Machine-learning estimates, not calculations

estimated HSE06 gives As on O's site next to interstitial Be in monoclinic ZrO2 [P21/c] (remark: shallow levels aren't counted) a transition level (3+/1+) above E_v of 1.98 eV.
ML-predicted HSE06 predicts that a S substitutional on N complexed with a F substitutional on N (S_N–F_N) in wurtzite gallium(III) nitride (remark: shallow levels aren't counted) has a transition level (3+/1+) above E_v of 1.94 eV.
estimated HSE06 predicts that Ga on Si's site next to Nb on Si's site in α-quartz SiO2 [P3221] (remark: shallow levels aren't counted) has a donor level (1+/0) above E_v of 0.59 eV.
ML-HSE06 predicts that a P-site vacancy complexed with a Mn substitutional on Ga (V_P–Mn_Ga) in zincblende gallium(III) phosphide [F-43m, no. 216] (remark: shallow levels aren't counted) has a donor level (1+/0) above E_v of 0.35 eV.
estimated HSE06 predicts that a Cl interstitial complexed with a La substitutional on Al (Cl_i–La_Al) in 2H-aluminum nitride (remark: shallow levels aren't counted) has a double donor level (2+/1+) above E_v of 0.03 eV.
estimated HSE06 predicts that a Na interstitial complexed with a Mn interstitial (Na_i–Mn_i) in silicon-I (remark: shallow levels aren't counted) has a donor level (1+/0) above E_v of 1.06 eV.
surrogate HSE06 predicts that a Re substitutional on Ga complexed with a Lu substitutional on Ga (Re_Ga–Lu_Ga) in InGaZnO4 (IGZO) [P2/m, no. 10] (alloy with ordered site occupancy) (remark: shallow levels aren't counted) has a triple donor level (3+/2+) above E_v of 1.78 eV.
ML-HSE06 predicts that a La-site vacancy complexed with a W substitutional on La (V_La–W_La) in rhombohedral LAO (remark: shallow levels aren't counted) has a double donor level (2+/1+) above E_v of 0.16 eV.
ML-predicted HSE06 predicts that Li on Hf's site next to interstitial vanadium (V, which isn't a vacancy) in monoclinic HfO2 [P21/c] (remark: shallow levels aren't counted) has an acceptor ionization energy (0/1−) of 3.53 eV.
estimated HSE06 gives K on Sn's site next to interstitial Li in rutile SnO2 [P42/mnm] (remark: shallow levels aren't counted) an acceptor ionization energy (0/1−) of 0.9 eV.
ML-HSE06 gives an O substitutional on N complexed with a K substitutional on Si (O_N–K_Si) in β-silicon nitride (remark: shallow levels aren't counted) a double donor level (2+/1+) above E_v of 0.12 eV.
estimated HSE06 gives an O interstitial complexed with a Si substitutional on Zn (O_i–Si_Zn) in ZnTe (zinc telluride) [F-43m, no. 216] (remark: shallow levels aren't counted) a transition level (0/2−) above E_v of 2.22 eV.
ML-predicted HSE06 predicts that a Hf substitutional on C complexed with a F substitutional on C (Hf_C–F_C) in 4H-silicon carbide (remark: shallow levels aren't counted) has an acceptor ionization energy (0/1−) of 2.8 eV.
ML-estimated HSE06 predicts that Hf on In's site next to I on O's site in bixbyite In2O3 [Ia-3] (remark: shallow levels aren't counted) has a transition level (4+/2+) above E_v of 0.28 eV.
ML-estimated HSE06 predicts that a Ni interstitial complexed with a Co interstitial (Ni_i–Co_i) in alpha-aluminum oxide (remark: shallow levels aren't counted) has a transition level (4+/3+) above E_v of 2.06 eV.
estimated HSE06 predicts that a Na interstitial complexed with a Zr substitutional on Ge (Na_i–Zr_Ge) in alpha-quartz germania (remark: shallow levels aren't counted) has a transition level (1+/1−) above E_v of 4.81 eV.
ML-HSE06 predicts that a F interstitial complexed with substitutional Be (F_i–Be_C) in diamond (carbon) (remark: shallow levels aren't counted) has an acceptor ionization energy (0/1−) of 0.93 eV.
surrogate HSE06 predicts that substitutional In complexed with substitutional Cl (In_Ge–Cl_Ge) in germanium-I (remark: shallow levels aren't counted) has a donor level (1+/0) above E_v of 0.49 eV.
ML-predicted HSE06 gives a S substitutional on As complexed with a F substitutional on As (S_As–F_As) in zincblende gallium(III) arsenide (remark: shallow levels aren't counted) a transition level (3+/1+) above E_v of 0.33 eV.
ML-HSE06 predicts that a N interstitial complexed with a Cu interstitial (N_i–Cu_i) in anatase (titania) (remark: shallow levels aren't counted) has a double donor level (2+/1+) above E_v of 2.29 eV.
ML-predicted HSE06 gives a H interstitial complexed with a C substitutional on O (H_i–C_O) in HfSiO4 (hafnium orthosilicate) [I41/amd, no. 141] (remark: shallow levels aren't counted) a transition level (1−/3−) above E_v of 6.77 eV.
ML-HSE06 predicts that a S substitutional on Ge complexed with a B substitutional on Ge (S_Ge–B_Ge) in zincblende Si0.5Ge0.5 (alloy with ordered site occupancy) (remark: shallow levels aren't counted) has an acceptor ionization energy (0/1−) of 0.98 eV.
ML-HSE06 gives a S-site vacancy complexed with a Li substitutional on Mo (V_S–Li_Mo) in molybdenite (molybdenum disulphide) [P63/mmc, no. 194] (remark: shallow levels aren't counted) a triple acceptor level (2−/3−) above E_v of 1.29 eV.
ML-predicted HSE06 predicts that an As-site vacancy complexed with a P substitutional on As (V_As–P_As) in zincblende aluminum arsenide [F-43m, no. 216] (remark: shallow levels aren't counted) has a transition level (3+/1+) above E_v of 0.26 eV.
ML-HSE06 gives a Sc substitutional on Sr complexed with a Mo substitutional on Ti (Sc_Sr–Mo_Ti) in antiferrodistortive STO (remark: shallow levels aren't counted) a double donor level (2+/1+) above E_v of 3.06 eV.
ML-estimated HSE06 gives a C interstitial complexed with a P substitutional on O (C_i–P_O) in β-gallium(III) oxide (remark: shallow levels aren't counted) an acceptor ionization energy (0/1−) of 3.7 eV.
estimated HSE06 predicts that a C interstitial complexed with a Be substitutional on Cd (C_i–Be_Cd) in zincblende cadmium telluride [F-43m, no. 216] (remark: shallow levels aren't counted) has a transition level (2+/0) above E_v of 0.52 eV.
estimated HSE06 predicts that a K interstitial complexed with an As substitutional on In (K_i–As_In) in zincblende indium(III) phosphide (remark: shallow levels aren't counted) has a triple donor level (3+/2+) above E_v of 0.22 eV.
ML-HSE06 predicts that an O interstitial complexed with a Zr-site vacancy (O_i–V_Zr) in ordered Hf0.5Zr0.5O2 [Pc, no. 7] (alloy with ordered site occupancy) (remark: shallow levels aren't counted) has a transition level (2+/0) above E_v of 1.04 eV.
estimated HSE06 gives a P substitutional on O complexed with an Al substitutional on Sn (P_O–Al_Sn) in α-stannous oxide [P4/nmm, no. 129] (remark: shallow levels aren't counted) a donor level (1+/0) above E_v of 0.1 eV.